Estimates, from a fitted model

Columns: ML-estimated highest Raman-active frequency [cm⁻¹]; ML-estimated characteristic Debye temperature [K]
NaBa3SbO6: 665 330
Cu3As4H8N2O12F4: 2556 310
Si0.8Ti0.2O2 [P3_121, #152]: 1190 550
PtNCl: 990 190
SnNb2Se: 281 270
Sr2F2Fe2OSe2: 443 270
NiNbP [Pnma, #62]: 445 470
InCoO3: 655 470
Nb3IrC2: 640 470
Sn3CdK7Cl21: 329 180
Na3GePdC2: 1348 280
LaAgSe2: 174 210
Sc2Si4GeN6: 901 720
TbKSe2 [R-3m, #166]: 183 240
Ag10InAs3Se11: 264 140
ZrYbSb: 194 210
CaIr0.41Rh0.59O3: 673 420
Rb2As5: 318 150
Mg4Ba2Rb3BP6: 656 250
CoRbN2: 1171 280
NCo3Se2Cl13: 650 170
Dy0.92Tb0.08H3O3: 3354 410
VCdTe3: 246 160
Li2Mn3AlO8: 684 600
Sr3In1.24Co0.76O6: 591 390
Zr0.93Se0.24Te1.76: 233 190
FeBr3O9: 890 270
NaAgN2: 1389 270
Cu0.9Fe0.1O: 601 370
Eu4Ge3O12: 790 380
Bi2Cs3Br3F18: 550 150
ZrLi2K2Si4O12: 1084 530